Machine-learning estimates, not calculations

| Compound | Method | Remark | Result |
|---|---|---|---|
| Cmcm Y3Ge4(001) on Pbam Ru5Si3(110) | ML-r2SCAN+rVV10 | - | ideal work of separation (W$_{sep}$) 3.65 J/m^2 |
| β-ThCl$_{4}$(001) covered by cubic TiN(100) | ML-r2SCAN+rVV10 | this method failed a lab check: work of separation | ideal work of separation (W$_{sep}$) 0.66 J/m^2 |
| enargite Cu$_{3}$AsS$_{4}$(010) covered by orthorhombic TiSi(001) | ML-r2SCAN+rVV10 | this method failed a lab check: work of separation | ideal work of separation (W$_{sep}$) 2.18 J/m^2 |
| cubic PbS(100) covered by tetragonal Ba$_{2}$Nb$_{5}$O$_{9}$(001) | ML-r2SCAN+rVV10 | this method failed a lab check: work of separation | ideal work of separation (W$_{sep}$) 1.3 J/m^2 |
| orthorhombic InPO$_{4}$(011) covered by orthorhombic GeS(001) | ML-r2SCAN+rVV10 | - | ideal work of separation (W$_{sep}$) 0.61 J/m^2 |
| Fm-3m Pd(110) on R-3m Bi2Te3(0001) | ML-r2SCAN+rVV10 | this method failed a lab check: work of separation | ideal work of separation (W$_{sep}$) 2.15 J/m^2 |
| Pm-3m FeRh(111) on P63/mmc Hf(0001) | ML-r2SCAN+rVV10 | - | ideal work of separation (W$_{sep}$) 4.14 J/m^2 |
| film of Sn(100) on Si-ended FeSi-type CoSi(111) | ML-r2SCAN+rVV10 | this method has passed no lab check, and failed one on pairs that react | separation work 2.16 J/m^2 |
| film of La(111) on β-NaFeO2-type LiGaO$_{2}$(010) | ML-r2SCAN+rVV10 | this method failed a lab check: a work of adhesion's change between two substrates | separation work 2.28 J/m^2 |
| P63/mmc Ru(10-11) on F-43m TiPtGe(110) | ML-r2SCAN+rVV10 | this method failed a lab check: work of separation | ideal work of separation (W$_{sep}$) 4.72 J/m^2 |
| Fd-3m ZrMo2(111) on P63mc GaN(10-10) | ML-r2SCAN+rVV10 | this method failed a lab check: work of separation | ideal work of separation (W$_{sep}$) 3.23 J/m^2 |
| orthorhombic ScGe$_{2}$(021) covered by tetragonal PaAs$_{2}$(001) | ML-r2SCAN+rVV10 | - | ideal work of separation (W$_{sep}$) 1.4 J/m^2 |